Machine-learning estimates, not calculations

According to ML-HSE06, Sr on Si's site next to interstitial C in low quartz (SiO2) has a pair binding energy at total charge -2 of 1.03 eV.
According to ML-estimated HSE06, the nearest-neighbour configuration of substitutional C on the O site and an interstitial Co atom in hafnon, HfSiO4 has a neutral complex dissociation energy of 4.62 eV.
According to surrogate HSE06, a nearest-neighbor pair of Ta replacing a Sn atom and Al at a Sn site in alpha-SnO has a binding energy (positive if they attract) (Fermi level at the valence band's top) of -0.16 eV.
According to ML-estimated HSE06, interstitial N in the first coordination shell of one La atom in place of a host Zr atom in monoclinic ZrO2 has an association energy for La_Zr(0) + N_i(+3) → La_Zr–N_i(+3) of 0.8 eV.